Machine-learning estimates, not calculations

estimated DFT-r2SCAN predicts that Pd migration by the interstitial mechanism in BAs (F-43m) (zinc-blende, charge +2) has a migration barrier of 1.56 eV.
estimated DFT-r2SCAN gives vacancy-assisted diffusion of substitutional O on Si sites in orthorhombic NiSi a migration barrier of 1.46 eV.